Estimates from a network trained on simulations for possibly hypothetical materials (not calculations):

Formula & Symmetry & Case & Theory & Remark & Result \\
\hline
Ga4SiO8 & C2/m & - & ML-r2SCAN & - & incompressibility 182 GPa \\
Ba$_{0.5}$Sr$_{0.5}$ZrO$_3$/AgNbO$_3$ heterojunction (substrate: Ba$_{0.5}$Pb$_{0.5}$Hf$_{0.25}$Sn$_{0.75}$O$_3$(001)) & - & - & an ML model of a dielectric-dependent hybrid+SOC & this method failed a lab check & CBO (AgNbO$_3$ − Ba$_{0.5}$Sr$_{0.5}$ZrO$_3$) -2.19 eV \\
amorphous Ge34Si16As50 & - & - & ML-r2SCAN+D3 & a learned potential made the glass & predicted bandgap energy with band tails omitted 1.42 eV \\
Al$_{0.46}$Hf$_{0.33}$Si$_{0.21}$O$_{1.77}$ glass & - & - & ML-r2SCAN & a learned potential made the glass & ε$_s$ 10.4 \\
Sn$_2$InTlBr$_6$ & Amm2, orthorhombic & - & ML-HSE06 & - & predicted bandgap energy 2.47 eV \\
W$_{0.54}$Sr$_{0.32}$B$_{0.14}$O$_{2.15}$ glass & - & - & ML-r2SCAN+rVV10 & a learned potential made the glass & modulus of elasticity in tension 38.3 GPa \\
Ca$_3$SeO$_6$ & Cc, monoclinic & - & ML-r2SCAN & without LO-TO splitting & maximum zone-center phonon frequency (no LO-TO splitting) 744 1/cm \\
As2S3 & P-1 & (011) surface, from the bulk band edges & ML-HSE06 & - & ionization potential 6.31 eV \\
CrMn$_2$Li$_5$P$_2$O$_{14}$ & P1, triclinic & - & ML-r2SCAN+U & - & average electron effective mass 3.7 m_0 \\
Ni & Fm-3m, cubic & Au in dilute solid solution & ML-r2SCAN & - & E$_{sol}$ relative to the pure solute element 0.87 eV \\
Tl$_2$Ti$_2$UGe$_2$O$_{14}$ & Cmm2, orthorhombic & antisite germanium on the titanium sublattice, in the growth that favours it most & ML-r2SCAN with HSE06 band edges & further charges may be stable & defect formation energy at mid-gap 0.19 eV \\
Ag$_{14}$Cu$_3$Ga$_8$Ca$_3$ & P-6m2, hexagonal & - & ML-r2SCAN & - & plasma frequency 5.00 eV \\
Bi$_3$Zr$_4$Li$_2$O$_{15}$ & R3, rhombohedral & - & ML-r2SCAN & - & electronic dielectric constant 5.37 \\
YRh2 on AlN(10-10) & - & - & ML-r2SCAN & - & interfacial energy 1.72 J/m^2 \\
SnSr$_2$C$_3$ & C2/m, monoclinic & - & ML-r2SCAN+rVV10 & - & ΔH$_f$ -0.29 eV/atom \\
amorphous Tm$_{0.9}$Sr$_{0.1}$O$_{1.45}$/GaN gate stack & - & - & ML-r2SCAN with hybrid band edges & a learned potential made the glass; this method failed a lab check; 4f levels left out & CBO (Tm$_{0.9}$Sr$_{0.1}$O$_{1.45}$ − GaN) 1.47 eV \\
Ag$_4$Zn$_9$Zr$_3$O$_{17}$ & P-42$_1$c, tetragonal & - & ML-r2SCAN & - & electronic dielectric constant 4.82 \\
Ni$_5$CsGe$_3$ & P4/mmm, tetragonal & (1 0 0) slab & ML-RPBE & - & ΔE$_{ads}$(OH) at the RPBE level -0.46 eV \\
Mo$_2$NiO$_7$ & Pbcn, orthorhombic & - & ML-r2SCAN, quasi-harmonic to first order & - & r2SCAN-calculated average linear thermal expansivity at T = 300 K 9.3 ×10⁻⁶ K⁻¹ \\
Ag$_3$PS$_4$ & Pmn2$_1$, orthorhombic & (1 1 0) slab, from the bulk band edges & ML-HSE06 & - & ionization potential 5.98 eV \\
CdSSe (81.25% Se)/ZnSTe (68.75% Te) heterojunction (substrate: GaSb(110)) & - & - & ML-HSE06+SOC & this method failed a lab check & VBO (CdS$_{0.1875}$Se$_{0.8125}$ − ZnS$_{0.3125}$Te$_{0.6875}$) -0.75 eV \\
AgFe$_3$SeS$_8$ & R-3, rhombohedral & - & ML-r2SCAN & - & predicted bandgap energy 0.00 eV \\
Ac3AuO6 & P2/m & - & ML-r2SCAN & - & predicted bandgap energy 2.14 eV \\
Pd$_5$NbTi$_2$B$_{16}$ & C2/m, monoclinic & - & ML-r2SCAN & - & ΔH$_f$ -0.34 eV/atom \\